Approximate values from a learned model (not calculations):

Task: estimate the ML-r²SCAN+rVV10 with HSE06 band edges result for the SrNiF6 (10-10)/cubic CdSe (110) heterointerface.
Answer: valence band step from CdSe to SrNiF6 -3.3 eV

Task: estimate the ML-r²SCAN+rVV10 with HSE06 band edges result for the CsN3 (101)/HfS2 (0001) heterointerface.
Answer: valence band step from HfS2 to CsN3 0.7 eV

Task: estimate the ML-r²SCAN+rVV10 with HSE06 band edges result for the Cu2SnS3 (010)/AlF3 (0001) heterointerface.
Answer: valence band step from AlF3 to Cu2SnS3 6.4 eV

Q: What does ML-r²SCAN+rVV10 with HSE06 band edges give for the MgGeP2 (001)/TiPtGe (110) heterointerface, coincidence cell 2?
A: The valence band step from TiPtGe to MgGeP2 is -0.4 eV.

Task: estimate the ML-r²SCAN+rVV10 with HSE06 band edges result for Fm-3m ZrO2(111) on R-3c IrF3(11-20).
Answer: valence band step from IrF3 to ZrO2 -1.6 eV

Q: What does ML-r²SCAN+rVV10 with HSE06 band edges give for the MgF2 (110)/BiOF (001) heterointerface?
A: The valence band step from BiOF to MgF2 is -2.4 eV.

Task: estimate the ML-r²SCAN+rVV10 with HSE06 band edges result for Pca21 HfO2(100) on Pm-3m KZnF3(100).
Answer: valence band step from KZnF3 to HfO2 0.8 eV

Task: estimate the ML-r²SCAN+rVV10 with HSE06 band edges result for the cubic CdSe (110)/Gd3BiO3 (100) heterointerface (remark: 4f levels left out).
Answer: valence band step from Gd3BiO3 to CdSe -2.2 eV

Q: What does ML-r²SCAN+rVV10 with HSE06 band edges give for the ZnAl2O4 (100)/RbLaO2 (10-14) heterointerface?
A: The valence band step from RbLaO2 to ZnAl2O4 is -1.8 eV.

Q: What does ML-r²SCAN+rVV10 with HSE06 band edges give for the Ba4Ta2O9 (0001)/GaAs (100) heterointerface, coincidence cell 2?
A: The valence band step from GaAs to Ba4Ta2O9 is -2.9 eV.

Task: estimate the ML-r²SCAN+rVV10 with HSE06 band edges result for the hexagonal MoTe2 (0001)/SrAl4O7 (110) heterointerface, coincidence cell 2.
Answer: valence band step from SrAl4O7 to MoTe2 1.6 eV

Q: What does ML-r²SCAN+rVV10 with HSE06 band edges give for the PbTi3O7 (001)/PbZrO3 (001) heterointerface?
A: The valence band step from PbZrO3 to PbTi3O7 is 0.1 eV.

Task: estimate the ML-r²SCAN+rVV10 with HSE06 band edges result for the BaMg2Bi2 (0001)/MoSe2 (0001) heterointerface.
Answer: valence band step from MoSe2 to BaMg2Bi2 1.5 eV

Task: estimate the ML-r²SCAN+rVV10 with HSE06 band edges result for F-43m AlP(110) on I41/a SrZnF4(001).
Answer: valence band step from SrZnF4 to AlP 4.9 eV

Task: estimate the ML-r²SCAN+rVV10 with HSE06 band edges result for Pca21 ZrO2(110) on P4mm PbTiO3(210), fit 3.
Answer: valence band step from PbTiO3 to ZrO2 -1.5 eV

Q: What does ML-r²SCAN+rVV10 with HSE06 band edges give for the MgF2 (101)/Mg2SiO4 (100) heterointerface?
A: The valence band step from Mg2SiO4 to MgF2 is -2.3 eV.